Machine-learning estimates, not calculations

P63/mmc Mg(0001) on I-42m Cu2ZnGeSe4(101); estimated r²SCAN+rVV10 (remark: this method failed a lab check: work of separation); ideal work of separation (W_sep) 1.39 J/m²
Nb3Se4(10-10) on a rhombohedral InSe(0001) substrate; estimated r²SCAN+rVV10 (remark: this method failed a lab check: work of separation); ideal work of separation (W_sep) 0.62 J/m²
P63/mmc Re(10-10) on I41/amd ThCl4(101); estimated r²SCAN+rVV10 (remark: this method failed a lab check: work of separation); ideal work of separation (W_sep) 0.71 J/m²
KH(100) on a DyNiSb(100) substrate; estimated r²SCAN+rVV10; ideal work of separation (W_sep) 0.89 J/m²